Estimates from a network trained on simulations for real and hypothetical materials (not first-principles results).

amorphous Ta86Pb14 oxide by ML-r2SCAN+rVV10 (remark: a learned potential made the glass) => density 7.66 g/cm³
uranium(III) nitride (UN) (No. 216), (331)-oriented surface by ML-r²SCAN => specific surface energy 1.68 J/m2
LiSr3NbO6 (No. 167) by ML-r²SCAN => εs 25.3
SrAuGe (No. 47), (001)-oriented surface by ML-BEEF-vdW, on RPBE's structures => CO adsorption energy (BEEF-vdW) -0.66 eV
P63/mmc Be(0001) on Fm-3m Li2O(111) by ML-r2SCAN+rVV10 (remark: this method failed a lab check) => interfacial work of separation 0.47 J/m2
crystalline Sc3AlC4 deposited on a-HfSiO4 by ML-r²SCAN (remark: a learned potential made the glass) => ideal work of separation with unrelaxed surfaces 2.64 J/m2
In0.75Al0.25P0.8125Sb0.1875/Zn0.125Mg0.875S0.625Te0.375 heterojunction, pseudomorphic on GaAs(110) by ML-HSE06 with spin–orbit coupling (remark: this method failed a lab check) => barrier height for electrons going from the first layer to the second layer 0.40 eV
As(0001)–ML Sb2Te3 interface by ML-r2SCAN+rVV10 with HSE06 band edges (remark: this method failed a lab check) => electron injection barrier -0.11 eV
Ti2Pt (No. 81), Ti diffusion via vacancies, path: the easiest by ML-r2SCAN on a learned potential's paths => activation energy for migration 0.65 eV
Sr2TaAs2PO12 (No. 2) by ML-r²SCAN => εs 11.4
ordered Al0.4In0.6AgTe2 (No. 146), Ag diffusion via vacancies, ion charge: 1, path: the easiest by ML-r2SCAN on a learned potential's paths => activation energy for migration 0.57 eV
Pb(111) in contact with lithium niobate-structured LiTaO3(10−10) by ML-r2SCAN+rVV10 with HSE06 band edges => electron injection barrier 1.11 eV